Estimates, from a fitted model

For each compound: ML-estimated mean atomic volume [Å³/atom]; ML-estimated thermal conductivity [W/(m K)]; ML-estimated formation enthalpy [eV atom⁻¹]; ML-estimated bulk modulus [gigapascals]
Sr3Cu2Cl2O4 16.1 3.05 -2.3 77
CeScSe3 (Pnma) 25 1.17 -2.1 71
GaLiSeO 16.8 4.66 -1.6 59
Cs2KBiBr6 40 0.308 -1.5 14.1
CaMg2P2 (I4/mmm) 22 6.6 -1.1 58
Gd2OI 23 1.90 -2.3 59
CaCuSn 22 31.3 -0.45 58
Al3FeGeLaO9 11.9 2.62 -3.0 148
Sr6As9W22O2 18.4 6.3 -0.36 144
RbEuV4Cl4O26 14.8 1.82 -1.2 26.6
Si4TeS2 (Pnnm) 23 2.75 -0.33 28.0
YInPd2 19.0 27.0 -0.8 107
Sr2TaMo0.75S0.25O6 13.3 2.03 -3.0 149
K2GeSe3 31 0.94 -1.0 16.5
CuNiBiSe3 21 0.79 -0.33 51
Mn3CSeH2O8 11.4 1.65 -1.6 72
SiSnSe 24 6.2 -0.29 49.6
Cd2AsH12C4Cl5 14.4 1.09 -0.34 10.7
Mn5Ge2 13.6 5.3 -0.16 77
NCl4ZnBP2O8 16.9 1.66 -1.6 18.7
Na4AlGe3O8 13.6 2.98 -2.2 63
CaSi2P2O2 16.6 4.51 -1.8 66
NiZr2Se4 21 1.56 -1.3 72
Li2CoSnTe4 29 1.77 -0.53 26.6